Calculated results with some random noise added

rhombohedral LaAlO3 (space group R-3c), nearest-neighbour configuration of H at an interstitial site and a single Al vacancy | approximate HSE06 (remark: the host may rearrange around v_Al–H_i(+1)) | pair binding energy at total charge +1: 2.21 eV
4H-SiC, P at a site normally held by Si as a nearest neighbour of one B atom in place of a host C atom | approximate HSE06 | binding energy in the neutral charge state: 4.04 eV
InGaZnO4 (space group P2/m), Sn at a site normally held by Ga paired with a single Ga atom replacing Zn at nearest-neighbour distance, an ordered alloy | approximate HSE06 | stabilization energy of the pair in Ga_Zn(+1) + Sn_Ga(+1) → Ga_Zn–Sn_Ga(+2): -0.28 eV
monoclinic HfO2, first-neighbour pair formed by S substituting for O and an extra F atom between lattice sites | approximate HSE06 (remark: S_O–F_i(+5) can rearrange into a lower defect; the host may rearrange around S_O–F_i(+5); S_O–F_i(+5) may not be converged; S_O–F_i can rearrange into a lower defect; the host may rearrange around S_O(+6); S_O(+6) may not be converged; F_i can rearrange into a lower defect) | stabilization energy of the pair in S_O(+6) + F_i(-1) → S_O–F_i(+5): 3.09 eV
molybdenite (MoS2) (space group P63/mmc), W-on-Mo substitution and one O atom in place of a host S atom on neighbouring sites | approximate HSE06 | pair binding energy (O_S(0) + W_Mo(0) → O_S–W_Mo(0)): 0.56 eV
wurtzite GaN, nearest-neighbor pair of a H_i interstitial and Cd substituting for Ga | approximate HSE06 | binding energy, neutral complex from neutral partners: 3.78 eV
rutile GeO2 (space group P42/mnm), Sb on Ge's site next to interstitial H | approximate HSE06 | binding energy (positive if they attract) (Sb_Ge(+1) + H_i(+1) → Sb_Ge–H_i(+2)): -0.54 eV
alpha-Al2O3 (space group R-3c), nearest-neighbor pair of an extra, interstitial oxygen atom and a chlorine atom occupying an oxygen site | approximate HSE06 | reaction energy gain for Cl_O(+1) + O_i(0) → Cl_O–O_i(+1): 1 eV
h-BN (space group P63/mmc), B monovacancy with C occupying one N site as its nearest neighbour | approximate HSE06 (remark: C_N–v_B can rearrange into a lower defect; v_B can rearrange into a lower defect) | binding energy of the -2 complex: -0.28 eV
C-type Y2O3, nitrogen substituting for oxygen next to nitrogen in place of one oxygen atom | approximate HSE06 (remark: N_O–N_O(+4) may not be converged; the host may rearrange around N_O–N_O(+4)) | energy gain upon N_O(+2) + N_O(+2) → N_O–N_O(+4): 3.01 eV
monoclinic Ga2O3, N_O-Ga_i pair | approximate HSE06 | binding energy (positive if they attract) (Fermi level at mid-gap): 2.02 eV
cubic Sc2O3, 1NN complex of Mg at a site normally held by Sc with a single Mg atom replacing Sc | approximate HSE06 | pair binding energy at total charge 0: 0.81 eV
HfZrO4 (space group Pc), lanthanum atom occupying a hafnium site paired with lanthanum on the hafnium site, an ordered alloy | approximate HSE06 (remark: the host may rearrange around La_Hf–La_Hf(0); La_Hf–La_Hf can rearrange into a lower defect) | binding energy of the neutral pair: 1.03 eV
β-Si3N4, Hf on Si's site next to O on N's site | approximate HSE06 | energy gain upon Hf_Si(0) + O_N(+1) → Hf_Si–O_N(+1): 0.99 eV
α-quartz SiO2, Sn on Si's site next to Sn on Si's site | approximate HSE06 | neutral binding energy: -0.12 eV
diamond cubic Si, complex of Zn on the Si site and Zn at a Si site | approximate HSE06 | binding energy (positive if they attract) (Fermi level at the valence band's top): 1.32 eV
zinc-blende GaAs (space group F-43m), O atom occupying an As site next to Se substituting for As | approximate HSE06 (remark: the host may rearrange around O_As–Se_As(0); the host may rearrange around O_As(-1)) | binding energy (positive if they attract) (Fermi level at the conduction band's bottom): 1.05 eV
rutile SnO2 (space group P42/mnm), one Ta atom in place of a host Sn atom immediately neighbouring an empty Sn lattice site | approximate HSE06 (remark: Ta_Sn–v_Sn(+2) can rearrange into a lower defect; the host may rearrange around Ta_Sn–v_Sn(+2); a lower state of Ta_Sn–v_Sn(+2) may be missing; Ta_Sn–v_Sn can rearrange into a lower defect; v_Sn(0) can rearrange into a lower defect; the host may rearrange around v_Sn(0); v_Sn can rearrange into a lower defect) | binding energy evaluated at the valence band's top: 2.91 eV
orthorhombic Si2N2O, F on the O sublattice and a vacancy left by a missing N atom on neighbouring sites | approximate HSE06 (remark: F_O–v_N can rearrange into a lower defect; v_N(0) can rearrange into a lower defect; v_N can rearrange into a lower defect) | energy released by the reaction F_O(-1) + v_N(0) → F_O–v_N(-1): 1.57 eV
wurtzite AlN, Si_Al substitution paired with a Zr atom occupying an Al site | approximate HSE06 | charge-conserving binding energy for Si_Al(+1) + Zr_Al(0) → Si_Al–Zr_Al(+1): -0.01 eV
zinc-blende ZnSe (space group F-43m), Al on Zn's site next to In on Zn's site | approximate HSE06 | energy gain upon Al_Zn(+1) + In_Zn(+1) → Al_Zn–In_Zn(+2): -0.56 eV
diamond, arsenic replacing a carbon atom paired with phosphorus replacing a carbon atom | approximate HSE06 (remark: As_C–P_C(0) has rearranged away from the named sites; the host may rearrange around As_C–P_C(0)) | binding energy, neutral complex from neutral partners: 1.72 eV
bixbyite In2O3, single Mo atom replacing In as a nearest neighbour of O at an interstitial site | approximate HSE06 | pair binding energy for a Fermi level at the conduction band's bottom: 2.32 eV
monoclinic ZrO2 (space group P21/c), Nb on Zr's site next to Si on Zr's site | approximate HSE06 | binding energy of the +1 complex: 0.59 eV